Estimates for ideal, clean interfaces

fcc Th(111)/hexagonal HfB2(0001) interface by ML-predicted r2SCAN+rVV10 → ideal work of separation 4.38 J/m2
P6222 CrSi2(10-10) on P42/mnm MnO2(110) by ML-predicted r2SCAN+rVV10 → ideal work of separation 2.87 J/m2
hexagonal Cd(10-10)/tetragonal Cu2CdSiTe4(103) interface by ML-predicted r2SCAN+rVV10 (remark: this method failed a lab check: work of separation) → ideal work of separation 0.74 J/m2
TaN(11-20) (P-6m2)/hexagonal Zr5Si3(0001) interface by ML-predicted r2SCAN+rVV10 → ideal work of separation 3.33 J/m2
Fd-3m ZrMo2(100) on R-3c LaAlO3(01-12) by ML-predicted r2SCAN+rVV10 (remark: this method failed a lab check: work of separation) → ideal work of separation 2.71 J/m2
Pnma BaBr2(001) on C2/c SnNb2O6(001) by ML-predicted r2SCAN+rVV10 → ideal work of separation 0.6 J/m2
orthorhombic ZrPtGe(100)/bcc V(100) interface by ML-predicted r2SCAN+rVV10 → ideal work of separation 3.82 J/m2
P63/mcm Zr5Al3C(10-11) on Fm-3m Ni(110) by ML-predicted r2SCAN+rVV10 → ideal work of separation 4.15 J/m2
Fm-3m Ac(100) on C2/m CuAl(001) by ML-predicted r2SCAN+rVV10 → ideal work of separation 2.68 J/m2
cubic ScPt3(111)/hexagonal Na3As(0001) interface by ML-predicted r2SCAN+rVV10 (remark: this method failed a lab check: work of separation) → ideal work of separation 1.18 J/m2
hcp Er(0001)/half-Heusler NbFeSb(110) interface by ML-predicted r2SCAN+rVV10 (remark: this method failed a lab check: work of separation) → ideal work of separation 3.08 J/m2
Fd-3m LuRh2(100) on P21212 Pd7Se4(100) by ML-predicted r2SCAN+rVV10 → ideal work of separation 3.81 J/m2
orthorhombic CaNb2O4(100)/orthorhombic SrSnO3(010) interface by ML-predicted r2SCAN+rVV10 → ideal work of separation 2.14 J/m2
cubic Ta3Al2C(100)/α-Ti2Se(100) interface by ML-predicted r2SCAN+rVV10 → ideal work of separation 3.48 J/m2
orthorhombic SrN6(001)/emplectite BiCuS2(001) interface by ML-predicted r2SCAN+rVV10 → ideal work of separation 0.39 J/m2
cubic Ca(111)/orthorhombic YSi(010) interface by ML-predicted r2SCAN+rVV10 → ideal work of separation 1.19 J/m2